Estimated by a model fitted to DFT

| formula | theory | remark | ideal work of separation [J/m2] |
|---|---|---|---|
| bcc K (100) grown on orthorhombic perovskite NaMgF3 (010) | ML-r2SCAN+rVV10 | this method failed a lab check: work of separation | 0.33 |
| cubic CrN (100) grown on orthorhombic KAuO2 (010) | ML-r2SCAN+rVV10 | - | 0.42 |
| Pm-3n Nb3Ge(100) on P6/mmm YSi2(10-11) | ML-r2SCAN+rVV10 | - | 3.03 |
| cubic TbHg (111) grown on cubic MgAu (111) | ML-r2SCAN+rVV10 | - | 2.31 |
| bcc Mo (111) grown on cubic CaF2 (111) | ML-r2SCAN+rVV10 | this method failed a lab check: work of separation | 0.73 |
| cubic Rb2Se (110) grown on cubic GaP (110) | ML-r2SCAN+rVV10 | - | 0.57 |
| cubic YbHg (100) grown on trigonal MgCl2 (0001) | ML-r2SCAN+rVV10 | this method failed a lab check: work of separation | 0.36 |
| FeB-type ZrGe (010) grown on rock-salt LiF (100) | ML-r2SCAN+rVV10 | this method failed a lab check: work of separation | 0.53 |